| compound | symmetry | case | functional | surface energy [J m-2] |
|---|---|---|---|---|
| Cd2 Se1 Te1 | P63mc | (0001)-oriented surface | ML-r2SCAN+rVV10 | 0.46 |
| SrAgP2O7 | P21/c | (100) surface | ML-r2SCAN meta-GGA | 0.57 |
| Ca2Pt2Y | C2/c | (130) surface | ML-r2SCAN meta-GGA | 0.88 |
| Al1 Zn1 | R-3m | (10-11)-oriented surface | ML-r2SCAN+D4 | 0.94 |
| B1 Dy3 Pb1 | Pm-3m | (111)-oriented surface | ML-r2SCAN meta-GGA | 1.40 |
| Mg1 Sb2 Sn1 | I41/amd | (100)-oriented surface | ML-r2SCAN+rVV10 | 0.50 |
| Ge3 Ni1 Sr2 | P6/mmm | (20-21)-oriented surface | ML-r2SCAN meta-GGA | 0.84 |
| Cd3 O14 P2 Sr2 Te2 | P21/c | (001)-oriented surface | ML-r2SCAN meta-GGA | 0.66 |